tetragonal BiMn₂Sr₅ (I4/mcm) was studied in ML-r²SCAN, where its CIELAB lightness L* equals 70.
monoclinic Pt₄Sc₇Y₃ (C2/m) was studied in ML-r²SCAN, where its CIELAB lightness L* equals 77.
Within ML-r²SCAN, orthorhombic AgW₃ (Cmcm) is found to have a CIELAB lightness L* of 79.
Within ML-r²SCAN, Mg2Pt4AuBi (R-3m) is found to have a CIELAB lightness L* of 81.
YScPd2Ga2 (P-3m1) was studied in ML-r²SCAN, where its CIELAB lightness L* equals 74.
orthorhombic As₂InP₄Sb₇Y₁₂ (Cmmm) was studied in ML-r2SCAN+rVV10, where its CIELAB lightness L* equals 67.
cubic BaCaIr₃Pt₃ (P4̄3m) was studied in ML-r²SCAN, where its CIELAB lightness L* equals 84.
Within ML-r²SCAN, tetragonal Ni₃TiZr₁₂ (P4/mmm) is found to have a CIELAB lightness L* of 82.
YCu3Rh4O12 (Im-3) was studied in ML-r2SCAN+U, where its CIELAB lightness L* equals 65.
orthorhombic Al₂Nb₂Pd₃Sn (Cmcm) was studied in ML-r²SCAN, where its CIELAB lightness L* equals 77.
monoclinic Co₂Se₄V (Cm) was studied in ML-r²SCAN, where its CIELAB lightness L* equals 73.
Sr2PtCu2 (Immm) was studied in ML-r²SCAN, where its CIELAB lightness L* equals 73.
Within ML-r²SCAN, monoclinic C₂Ca₁₅Cu₆Mn₂Os (C2) is found to have a CIELAB lightness L* of 76.
hexagonal AgC₂GaMn₄ (P6̄m2) was studied in ML-r²SCAN, where its CIELAB lightness L* equals 78.
tetragonal Au₄Pd₁₀Ti₄V (I4̄m2) was studied in ML-r²SCAN, where its CIELAB lightness L* equals 80.
hexagonal GaMgPt (P6₃/mmc) was studied in ML-r²SCAN, where its CIELAB lightness L* equals 86.